Estimated by a model fitted to DFT

Pm-3m BaMoO3(110) on I4/mcm CuAl2(110) / ML-predicted r²SCAN+rVV10 / W_sep: 1.77 J/m^2
Ag2BaSnSe4(001)/ferroelectric orthorhombic HfO2(100) / ML-predicted r²SCAN+rVV10 / W_sep: 0.66 J/m^2
P63/mmc Ru2B3(10-10) on I-42d ZnSnSb2(110) / ML-predicted r²SCAN+rVV10 (remark: this method failed a lab check: work of separation) / W_sep: 1.87 J/m^2
VIr3(111)/La4Ti3O12(01-12) / ML-predicted r²SCAN+rVV10 (remark: this method failed a lab check: work of separation) / W_sep: 1.81 J/m^2
Sr(111) bonded to anti-anatase-type Mo2N(100) / ML-predicted r²SCAN+rVV10 (remark: this method has passed no lab check, and failed one on pairs that react) / W_sep: 1.76 J/m^2
Y2C(0001)/Cu2HgSiS4(010) / ML-predicted r²SCAN+rVV10 (remark: this method failed a lab check: work of separation) / W_sep: 2.57 J/m^2
CrB4(101)/AlInN2(100) [wurtzite (11-20)] / ML-predicted r²SCAN+rVV10 (remark: this method failed a lab check: work of separation) / W_sep: 2.83 J/m^2
P3121 Te(10-10) on C2/c Li3TaO4(001) / ML-predicted r²SCAN+rVV10 / W_sep: 0.29 J/m^2
Sn(110)/CuRhO2(10-14) / ML-predicted r²SCAN+rVV10 (remark: this method failed a lab check: work of separation) / W_sep: 2.18 J/m^2
Pd3P2S8(0001)/Ca3SiO(110) / ML-predicted r²SCAN+rVV10 / W_sep: 0.99 J/m^2
R-3m Bi2Te3(0001) on Pbcn AlTaO4(001) / ML-predicted r²SCAN+rVV10 / W_sep: 0.27 J/m^2
ZrSi(001)/CsAuCl3(112) / ML-predicted r²SCAN+rVV10 (remark: this method failed a lab check: work of separation) / W_sep: 2.1 J/m^2
FeNi3(100)/CoPt(001) / ML-predicted r²SCAN+rVV10 / W_sep: 4.81 J/m^2
P21/m Pt6Si5(001) on P63/mmc Ta3AlC2(0001) / ML-predicted r²SCAN+rVV10 / W_sep: 4.45 J/m^2
Dy(0001)/Pt2Si(112) / ML-predicted r²SCAN+rVV10 / W_sep: 4.18 J/m^2
ErSb(100)/Ba2PbO4(001) / ML-predicted r²SCAN+rVV10 (remark: this method failed a lab check: work of separation) / W_sep: 1.63 J/m^2
CoAl(110)/Pr2O2Te(101) / ML-predicted r²SCAN+rVV10 (remark: this method failed a lab check: work of separation) / W_sep: 0.95 J/m^2
W2B(101)/CaIn2P2(0001) / ML-predicted r²SCAN+rVV10 (remark: this method failed a lab check: work of separation) / W_sep: 2.5 J/m^2
Al(110)/KPrO2(0001) / ML-predicted r²SCAN+rVV10 (remark: this method failed a lab check: work of separation) / W_sep: 0.38 J/m^2
Ru(0001) bonded to rhombohedral trifluoride-type AlF3(10−10) / ML-predicted r²SCAN+rVV10 (remark: this method failed a lab check: a work of adhesion's change between two substrates) / W_sep: 0.59 J/m^2
P63/mmc Ta2GaC(0001) on P63/mmc ZrNi3(10-10) / ML-predicted r²SCAN+rVV10 / W_sep: 5.39 J/m^2
Ca2SiO4(100)/NaHF2(01-12) / ML-predicted r²SCAN+rVV10 / W_sep: 0.9 J/m^2
Ti5Se4(110)/CaCd2As2(10-11) / ML-predicted r²SCAN+rVV10 (remark: this method failed a lab check: work of separation) / W_sep: 0.65 J/m^2
P63/mmc Hf(0001) on P42/mnm RuO2(110) / ML-predicted r²SCAN+rVV10 / W_sep: 5.88 J/m^2